The following values are all machine-learning estimates of the named functional's results, rather than calculations or measurements. Some random noise has been added.

Based on ML-predicted r2SCAN, the solute segregation energy (energy with the dopant at its preferred interface site less that with it in the semiconductor) for the Na interstitial at the boundary between Si(110) and a film of VGe2 (CrSi2 type) (remark: an idealized interface) is estimated at about -1.9 eV.
If ML-predicted r2SCAN is used for Ta at an interstitial site at the interface of TaSn2 on Si(001) (remark: an idealized interface), the resulting segregation energy (minimum dopant energy over interface sites minus its energy within the semiconductor) is -2.33 eV.
For a system consisting of the W_i defect at the boundary between Ge(111) and a film of Hf5Si3 (remark: an idealized interface), the ML-predicted r2SCAN segregation energy (dopant energy at the best interface site minus that inside the semiconductor) is about -4.6 eV.
For a single N interstitial where Nb2AlC meets Ge(110) (remark: an idealized interface), the ML-predicted r2SCAN best-site segregation energy is -2.37 eV.
The predicted interfacial segregation energy for the In_Si substitutional defect at the interface of Si(111) with an overlayer of V3B2 (relaxed from COD 1510850) (remark: an idealized interface), using ML-predicted r2SCAN, is -1.2 eV.
The predicted segregation energy per dopant atom for a single Sb atom replacing Si where Zr5Te4 meets Si(110) (remark: an idealized interface), using ML-predicted r2SCAN, is -0.86 eV.
ML-predicted r2SCAN | Hf at an interstitial site at the Sn (white tin)/Ge(111) interface (remark: an idealized interface) | dopant segregation energy | -2.54 eV
Our ML-predicted r2SCAN estimate of the interface segregation energy for the Fe interstitial sitting between the Mg film and the Si(110) surface (remark: an idealized interface) is about -1.5 eV.
Entry for substitutional Te on the Ge site at the interface of C49-TiSi2 on Ge(110) (remark: an idealized interface): ML-predicted r2SCAN bulk-to-interface segregation energy = about -3.0 eV.
Checked the ML-predicted r2SCAN segregation energy (best interface site versus semiconductor bulk, negative values favour pile-up) for B at an interstitial site at the TiSi/SiGe(001) interface (remark: an idealized interface) and got -3.75 eV.
For reference, the ML-predicted r2SCAN interface segregation energy (lowest-energy interface site minus semiconductor bulk site) for Zn occupying one Ge site in the interfacial region of Tl/Ge(110) (remark: an idealized interface) is about -0.4 eV.
The entry for an interstitial Fe atom located at the Ge(001)/amorphous La2O3 boundary (remark: an idealized interface; a learned potential made the glass) records the ML-predicted r2SCAN interface segregation energy as about -1.7 eV.
The ML-predicted r2SCAN value of the solute segregation energy (energy with the dopant at its preferred interface site less that with it in the semiconductor) for the Pd_i defect at the boundary between Si(001) and a film of Hf3Ge2 (remark: an idealized interface) is -1.5 eV.
Based on ML-predicted r2SCAN, the interfacial segregation energy for Sb on the Si sublattice at the interface between HfGe and Si(110) (remark: an idealized interface) is estimated at -0.99 eV.
Next is Ag at an interstitial site located at the Si(110)/WGe2 boundary (remark: an idealized interface), where ML-predicted r2SCAN puts the segregation energy at -1.8 eV.
